Estimates for ideal, clean interfaces

compound; functional; remark; ideal work of separation [J/m²]
YRh2(110)/rhombohedral LaAlO3(11-20) junction; estimated r2SCAN+rVV10; this method failed a lab check: work of separation; 1.88
CuAl2(110)/tetragonal MoO2(101) junction; estimated r2SCAN+rVV10; -; 2.6
Fm-3m Pd(110) on Pm-3m Pd3Sn(111); estimated r2SCAN+rVV10; -; 3.02
Fm-3m Ag(111) on Cmcm Ca3VN3(001); estimated r2SCAN+rVV10; this method failed a lab check: work of separation; 1.48
Cu3Al(001)/Ca3VN3(001) junction; estimated r2SCAN+rVV10; this method failed a lab check: work of separation; 1.98
NbO(110)/Sr3SiO(100) junction; estimated r2SCAN+rVV10; this method failed a lab check: work of separation; 1.74
FePd(001)/RhTe(10-11) junction; estimated r2SCAN+rVV10; -; 3.19
YGe3(010)/Nb(110) junction; estimated r2SCAN+rVV10; -; 4.18
CoGe2(201)/Co2FeAl(110) junction; estimated r2SCAN+rVV10; -; 3.69
Fd-3m Lu2Ti2O7(110) on Fd-3m Lu2Sn2O7(110); estimated r2SCAN+rVV10; -; 1.74
Fe(110)/Ta3B2(111) junction; estimated r2SCAN+rVV10; -; 4.89
Pm-3m Ti3AlC(100) on Pm-3m ScAl3(111); estimated r2SCAN+rVV10; -; 2.81